Surrogate-model predictions

| crystal | functional | remark | interfacial work of separation [J/m2] |
|---|---|---|---|
| CdO (100) [Fm3̄m] covered by GaF₃ (101̄4) [R3̄c] | ML-r2SCAN+rVV10 | - | 0.77 |
| Li₃Sb (111) [Fm3̄m] covered by TiAl₃ (101) [I4/mmm] | ML-r2SCAN+rVV10 | this method failed a lab check: work of separation | 1.29 |
| SiSe₂ (010) [Ibam] covered by SrHfO₃ (101) [Pnma] | ML-r2SCAN+rVV10 | - | 0.38 |
| Bi₂Se₃ (0001) [R3̄m] covered by BN (110) [F4̄3m] | ML-r2SCAN+rVV10 | - | 0.33 |
| RbTbS₂ (101̄1) [R3̄m] covered by Ta₂Si (101) [I4/mcm] | ML-r2SCAN+rVV10 | this method failed a lab check: work of separation | 1.11 |
| NiSi (011) [Pnma] covered by Tl (101̄0) [P6₃/mmc] | ML-r2SCAN+rVV10 | - | 1.48 |
| Th (100) [Fm3̄m] covered by NiAl (110) [Pm3̄m] | ML-r2SCAN+rVV10 | - | 2.72 |
| LiNbO₂ (0001) [P6₃/mmc] covered by Er₂O₂Se (0001) [P3̄m1] | ML-r2SCAN+rVV10 | - | 0.89 |
| Fm-3m LiH(100) on Fd-3m MgAl2O4(110) | ML-r2SCAN+rVV10 | - | 0.77 |
| Si (100) [Fd3̄m] covered by LaMg₃ (111) [Fm3̄m] | ML-r2SCAN+rVV10 | this method failed a lab check: work of separation | 2.75 |
| R-3m CuGaO2(01-12) on P42/mnm MgSb2O6(001) | ML-r2SCAN+rVV10 | - | 1.17 |
| TiO₂ (101) [I4₁/amd] covered by Zr₂Ni (101) [I4/mcm] | ML-r2SCAN+rVV10 | this method failed a lab check: work of separation | 2.58 |
| HfMo₂ (100) [Fd3̄m] covered by TaN (101̄1) [P6̄m2] | ML-r2SCAN+rVV10 | - | 4.52 |
| I4/mcm TiSb2(112) on Pnma CaSc2O4(100) | ML-r2SCAN+rVV10 | this method failed a lab check: work of separation | 0.94 |
| TaGe₂ (0001) [P6₂22] covered by TiSi₂ (010) [Cmcm] | ML-r2SCAN+rVV10 | - | 3.48 |
| Cu₃Sn (001) [Pmmn] covered by CuAl₂ (101) [I4/mcm] | ML-r2SCAN+rVV10 | - | 2.12 |
| LiTaO₃ (112̄0) [R3c] covered by Hf₂Ge (101) [I4/mcm] | ML-r2SCAN+rVV10 | this method failed a lab check: work of separation | 1.9 |
| MoTe₂ (0001) [P6₃/mmc] covered by La₂O₃ (0001) [P3̄m1] | ML-r2SCAN+rVV10 | - | 0.4 |
| Y₂Si₂O₇ (010) [C2/m] covered by Co₂Si (101) [Pnma] | ML-r2SCAN+rVV10 | this method failed a lab check: work of separation | 1.78 |
| SiC (110) [F4̄3m] covered by CuGaTe₂ (110) [I4̄2d] | ML-r2SCAN+rVV10 | - | 1.47 |
| SiO₂ (001) [I4̄2d] covered by CaTi₂O₄ (001) [Cmcm] | ML-r2SCAN+rVV10 | this method failed a lab check: work of separation | 2.27 |
| TiSe₂ (0001) [P3̄m1] covered by Ni₃Sn₄ (201̄) [C2/m] | ML-r2SCAN+rVV10 | - | 0.77 |
| Hf₂Si (211) [I4/mcm] covered by TaMoN (001) [P4/nmm] | ML-r2SCAN+rVV10 | - | 2.48 |
| Th (111) [Fm3̄m] covered by V (111) [Im3̄m] | ML-r2SCAN+rVV10 | - | 3.24 |